Machine-learning estimates, not calculations

## NiSi2(110)/RuAl(110) junction
ML-predicted r2SCAN+rVV10 results
work of separation: 3.9 J/m²